Surrogate-model predictions

## zircon-type hafnium silicate (100)/orthorhombic potassium aurate (011) stack
ML-r²SCAN+rVV10 results
separation work: 0.81 J/m^2